Machine-learning estimates, not calculations

4H-SiC, vacancy-mediated Sr diffusion on the C sublattice, -4 charge state by ML-estimated DFT (r2SCAN) → migration barrier 4.35 eV
zinc-blende ZnTe, interstitial B diffusion, neutral by ML-DFT (r2SCAN) → migration barrier 0.71 eV